Estimates, from a fitted model

Table. ML-estimated Poissons ratio.
Ni₃ZnBr₂ = 0.30
Ta₃Nb₂Al₃Fe₆Ir₃ = 0.27
InSi₂ = 0.31
CaGe₂N₂O₂ = 0.27
Rb₀.₄₈K₀.₅₂Cl = 0.28
MgNi₁₃ = 0.30
K₆O₈Pb₃Ti = 0.29
Fm-3m CrPRu = 0.26
Li₃Sn = 0.21
ZrI4 = 0.25
P2₁/c Ho₂S₂O = 0.29
Lu₁.₈Tb₀.₂O₃ = 0.29
Ni2.528Al0.8Co3.792W0.88 = 0.30
Ta0.88V0.12C0.99 = 0.22
PdN = 0.36
Er2Ti2TcO9 = 0.30
Nd₂Ba₀.₈₅Ca₀.₁₅Al₂O₇ = 0.24
F₂ = 0.27
Ti2Hf8C9N = 0.18
Hf₃Zr₁₇SnC₁₉ = 0.19
Ni7F = 0.30
Be₁₂Cu = 0.11
I4₁/amd VBS₄ = 0.27
DyCl₂.₂₅I₀.₇₅ = 0.30
Ti3Si0.7Sn0.3C2 = 0.20
RbRuO₂ = 0.31
SrY₂Al₂CdS₈ = 0.29
Ta₂Mn₂C₂N₂O₇ = 0.33
Sr(HO)₂ = 0.24
Cu2Ga0.06Ge0.94Se3 = 0.27
EuHo₅As₃O₁₆ = 0.31
Cs₆Fe₆O₁₁ = 0.31